Machine-learning estimates, not calculations

According to estimated r2SCAN+rVV10, monoclinic CuAl(11-2) on a rhombohedral RbTbS2(10-14) substrate (remark: this method failed a lab check: work of separation) has an ideal work of separation (W_sep) of 0.9 J m⁻². At the estimated r2SCAN+rVV10 level, cubic GaN(110) on a cubic La2O3(110) substrate shows an ideal work of separation (W_sep) of 1.4 J m⁻². At the estimated r2SCAN+rVV10 level, monoclinic As2Te3(001) on a cubic CuI(110) substrate shows an ideal work of separation (W_sep) of 0.2 J m⁻². According to estimated r2SCAN+rVV10, bct In(101) on a rhombohedral InF3(01-12) substrate (remark: this method failed a lab check: work of separation) has an ideal work of separation (W_sep) of 0.8 J m⁻². According to estimated r2SCAN+rVV10, F-43m NdPdBi(110) on Pm-3m BaSnO3(110) has an ideal work of separation (W_sep) of 1.9 J m⁻². According to estimated r2SCAN+rVV10, hexagonal Nb2GaC(0001) on a tetragonal Ag2BaGeS4(110) substrate (remark: this method failed a lab check: work of separation) has an ideal work of separation (W_sep) of 2.7 J m⁻². At the estimated r2SCAN+rVV10 level, monoclinic Lu2SiO5(10-1) on a rhombohedral SrNiF6(11-20) substrate shows an ideal work of separation (W_sep) of 1.1 J m⁻². According to estimated r2SCAN+rVV10, a Ca(001) coating on ε-TaN-structured TaN(11−20) (remark: this method has passed no lab check, and failed one on pairs that react) has a separation work of 2.2 J m⁻². At the estimated r2SCAN+rVV10 level, P63/mmc Ho(0001) on P-6m2 TaN(10-10) shows an ideal work of separation (W_sep) of 3.4 J m⁻². According to estimated r2SCAN+rVV10, orthorhombic WTe2(001) on a body-centered cubic V(100) substrate has an ideal work of separation (W_sep) of 1.6 J m⁻². According to estimated r2SCAN+rVV10, 3C-Ag(100) on a hexagonal close-packed Os(10-11) substrate has an ideal work of separation (W_sep) of 3.2 J m⁻². At the estimated r2SCAN+rVV10 level, I41/amd YSi2(103) on P4/mbm Mo3B2(100) shows an ideal work of separation (W_sep) of 3.6 J m⁻². At the estimated r2SCAN+rVV10 level, orthorhombic perovskite NdGaO3(100) on a rhombohedral RbTmO2(10-14) substrate shows an ideal work of separation (W_sep) of 1.3 J m⁻². According to estimated r2SCAN+rVV10, cubic VH2(111) on a tetragonal FePt(101) substrate has an ideal work of separation (W_sep) of 3.1 J m⁻². At the estimated r2SCAN+rVV10 level, Cmce CoGe2(110) on I41md NbP(101) shows an ideal work of separation (W_sep) of 3.2 J m⁻². According to estimated r2SCAN+rVV10, P63mc CdSe(10-10) on F-43m CdS(111)A has an ideal work of separation (W_sep) of 0.7 J m⁻². According to estimated r2SCAN+rVV10, a Cd(0001) coating on Sr-terminated SrZrO3(101) (remark: this method failed a lab check: a work of adhesion's change between two substrates) has a separation work of 0.7 J m⁻². At the estimated r2SCAN+rVV10 level, defect chalcopyrite ZnIn2Te4(100) on a cubic CsBr(110) substrate shows an ideal work of separation (W_sep) of 0.2 J m⁻². According to estimated r2SCAN+rVV10, Fd-3m MgCu2(100) on Fm-3m LiCl(100) (remark: this method failed a lab check: work of separation) has an ideal work of separation (W_sep) of 0.5 J m⁻². At the estimated r2SCAN+rVV10 level, Fm-3m Pd(110) on I-42d CuInS2(110) (remark: this method failed a lab check: work of separation) shows an ideal work of separation (W_sep) of 2.3 J m⁻². According to estimated r2SCAN+rVV10, orthorhombic LaOS(201) on a B3 AlSb(110) substrate has an ideal work of separation (W_sep) of 1 J m⁻². At the estimated r2SCAN+rVV10 level, tetragonal Ba2Nb5O9(001) on a trigonal La2O2S(0001) substrate (remark: this method failed a lab check: work of separation) shows an ideal work of separation (W_sep) of 1 J m⁻². According to estimated r2SCAN+rVV10, body-centered cubic Nb(110) on a tetragonal Rb2CaH4(001) substrate (remark: this method failed a lab check: work of separation) has an ideal work of separation (W_sep) of 0.4 J m⁻². At the estimated r2SCAN+rVV10 level, cubic RuAl(110) on a face-centered cubic Rh(100) substrate shows an ideal work of separation (W_sep) of 4.8 J m⁻². At the estimated r2SCAN+rVV10 level, a Sn(100) coating on PbO(001) (remark: this method failed a lab check: a work of adhesion's change between two substrates) shows a separation work of 0.4 J m⁻². According to estimated r2SCAN+rVV10, CsCl-type TbMg(111) on a rhombohedral NaN3(01-12) substrate (remark: this method failed a lab check: work of separation) has an ideal work of separation (W_sep) of 1.2 J m⁻². At the estimated r2SCAN+rVV10 level, orthorhombic Sr2Sn(001) on a tetragonal TmOI(001) substrate shows an ideal work of separation (W_sep) of 0.5 J m⁻². According to estimated r2SCAN+rVV10, an Ir(001) coating on VN(001) (remark: this method has passed no lab check, and failed one on pairs that react) has a separation work of 3.2 J m⁻². At the estimated r2SCAN+rVV10 level, orthorhombic Fe3C(010) on a rhombohedral Bi2Te3(0001) substrate (remark: this method failed a lab check: work of separation) shows an ideal work of separation (W_sep) of 1.9 J m⁻². At the estimated r2SCAN+rVV10 level, tetragonal ZnSnP2(100) on a cubic SrTiO3(110) substrate shows an ideal work of separation (W_sep) of 0.7 J m⁻². According to estimated r2SCAN+rVV10, I4/mmm In(110) on P42/mnm MoO2(001) has an ideal work of separation (W_sep) of 1.1 J m⁻². According to estimated r2SCAN+rVV10, cubic ZrO2(110) on a yellow TlI(010) substrate has an ideal work of separation (W_sep) of 0.6 J m⁻².